Task: estimate the ML-DFT (r2SCAN) result for RhCoSrP2 (I-4m2, #119).
Answer: maximum local spin magnetic moment μ_spin within a sphere 1.12 Bohr magnetons

Q: What does ML-r²SCAN+U give for ZrFeAsO6 (P4_2nm, #102)?
A: The maximum local spin magnetic moment μ_spin within a sphere is 4.06 Bohr magnetons.

Q: What does ML-r²SCAN+U give for CuCoSe2O8 (P2_1/c, #14)?
A: The maximum local spin magnetic moment μ_spin within a sphere is 2.64 Bohr magnetons.

Task: estimate the ML-r²SCAN+U result for MnFe3Ge8Pd4O24 (Pm, #6).
Answer: maximum local spin magnetic moment μ_spin within a sphere 4.04 Bohr magnetons

Q: What does ML-DFT (r2SCAN) give for Zn4Fe5W (P4/mmm, #123)?
A: The maximum local spin magnetic moment μ_spin within a sphere is 2.82 Bohr magnetons.

Q: What does ML-DFT (r2SCAN) give for Ni8Cu14Gd7Ca2P2 (P2_1/m, #11)?
A: The maximum local spin magnetic moment μ_spin within a sphere is 7.14 Bohr magnetons.

Task: estimate the ML-DFT (r2SCAN) result for Ti12Pu4P3C (P4/mmm, #123).
Answer: maximum local spin magnetic moment μ_spin within a sphere 4.47 Bohr magnetons

Task: estimate the ML-DFT (r2SCAN) result for V7MnMg2S12 (P2/c, #13).
Answer: maximum local spin magnetic moment μ_spin within a sphere 4.07 Bohr magnetons

Q: What does ML-r²SCAN+U give for In2Ni3Mo7O17 (Cm)?
A: The maximum local spin magnetic moment μ_spin within a sphere is 1.68 Bohr magnetons.

Task: estimate the ML-DFT (r2SCAN) result for MnPt3Al (C2/c).
Answer: maximum local spin magnetic moment μ_spin within a sphere 3.95 Bohr magnetons

Q: What does ML-DFT (r2SCAN) give for HgCo2Sc6 (Immm, #71)?
A: The maximum local spin magnetic moment μ_spin within a sphere is 0.71 Bohr magnetons.

Q: What does ML-r²SCAN+U give for Fe2NaSr3O8 (Pmm2, #25)?
A: The maximum local spin magnetic moment μ_spin within a sphere is 3.20 Bohr magnetons.